P [Cmce, No. 64], dilute Fe impurity by ML-r²SCAN+rVV10 → solution energy referenced to the solute's elemental chemical potential 0.9 eV
Rh3S8 [P21/c, No. 14], (011) surface by ML-r2SCAN → work function Φ 5.3 eV
CuZnWO4 [Imma, No. 74], (001) surface by an ML model of the study of adsorption in HSE06+D4 (starting from r²SCAN+rVV10's structures) → E_ads(S) from HSE06+D4 -0.7 eV
a-Al0.7Tm0.3O1.5 on 4H-SiC by ML-r²SCAN with hybrid band edges (remark: a learned potential made the glass; this method failed a lab check; 4f levels left out) → conduction-band edge of Al0.7Tm0.3O1.5 above that of 4H-SiC 0.8 eV
In0.8125Ga0.1875As0.6875P0.3125/ZnTe on InP(001) by ML-HSE06 with spin–orbit coupling (remark: this method failed a lab check) → valence-band edge of In0.8125Ga0.1875As0.6875P0.3125 above that of ZnTe -0.2 eV
InSiS3 [P-31m, No. 162], In_Si + Si_In antisite pair, charge: 0 by ML-r²SCAN+rVV10 → formation energy of a pair of neighbouring anti-site defects 2.9 eV
NaInSe2 [I-42d, No. 122], (110) surface by ML-RPBE → E_ads(O) from RPBE 1.8 eV
Sc7C6 [R-3, No. 148], (12-32) surface by ML-r2SCAN → surface energy γ 1.4 J/m²
NaV3O8 [P21/m, No. 11], (10-3) surface by ML-r2SCAN → ionisation energy 7.7 eV
In0.5Al0.1875Ga0.3125As/Al0.5Ga0.5As0.5625Sb0.4375 heterojunction on InP(001) by ML-HSE06 with spin–orbit coupling (remark: this method failed a lab check) → valence-band edge of In0.5Al0.1875Ga0.3125As above that of Al0.5Ga0.5As0.5625Sb0.4375 -0.2 eV
ErSb contact on Ga2AsP (001) by ML-r2SCAN → specific interface energy γi 0.4 J/m²
Ni2Si (100) (Pnma) on a CdS (10-10) (P63mc) substrate by ML-r²SCAN+rVV10 (remark: this method failed a lab check) → interface separation energy 1.6 J/m²
amorphous Al40P33Y16Ba11 oxide by ML-r²SCAN+rVV10 (remark: a learned potential made the glass) → Young's modulus of elasticity 74 GPa
ScAlP2 [R3m], (11-20) surface by ML-r²SCAN+rVV10 → surface energy γ 1.1 J/m²
P4/nmm LaOBr(001) on P63/mmc InGaO3(11-20) by ML-r²SCAN+rVV10 with HSE06 band edges → valence-band edge of LaOBr above that of InGaO3 -1.2 eV
Dy2O3 (110) (Ia-3) on a Cu3Sn (100) (Pmmn) substrate by ML-r²SCAN+rVV10 (remark: this method failed a lab check) → interface separation energy 1.1 J/m²